Q: What does ML-r2SCAN+rVV10 give for Fr3K2Rb9Tl6Se10 (Immm)?
A: The hole mass is 3.0 m_e.